Surrogate-model predictions

[ML-estimated r2SCAN+rVV10] I4/mmm In(101)/Fm-3m Au(110) junction: work of separation per unit area = 2.1 J/m²